Estimated by a model fitted to DFT

Q: What does ML-predicted r2SCAN+rVV10 give for TiSi2(010) [Cmcm] deposited on orthorhombic InPO4(011) (remark: this method failed a lab check: work of separation)?
A: The W_sep is 1.92 J m⁻².

Q: What does ML-predicted r2SCAN+rVV10 give for monoclinic Nb2Se(001) deposited on orthorhombic Cu2GeTe3(010)?
A: The W_sep is 0.65 J m⁻².

Q: What does ML-predicted r2SCAN+rVV10 give for C-type Lu2O3(110) deposited on CsCl-type TlCl(110)?
A: The W_sep is 1.07 J m⁻².

Task: estimate the ML-predicted r2SCAN+rVV10 result for hexagonal TiB2(10-12) deposited on orthorhombic Na2PtO2(010) (remark: this method failed a lab check: work of separation).
Answer: W_sep 1.9 J m⁻²

Q: What does ML-predicted r2SCAN+rVV10 give for L12 CuAu3(100) deposited on monoclinic BiVO4(010) (remark: this method failed a lab check: work of separation)?
A: The W_sep is 0.93 J m⁻².

Q: What does ML-predicted r2SCAN+rVV10 give for cubic HfRu(111) deposited on cubic SiGe(110) (remark: this method failed a lab check: work of separation)?
A: The W_sep is 3.85 J m⁻².

Task: estimate the ML-predicted r2SCAN+rVV10 result for A15 Nb3Au(110) deposited on bcc Na(100).
Answer: W_sep 1.4 J m⁻²

Task: estimate the ML-predicted r2SCAN+rVV10 result for BaO-ended BaSnO3(001) with an Ag(111) overlayer (remark: this method failed a lab check: a work of adhesion's change between two substrates).
Answer: W_sep 0.57 J m⁻²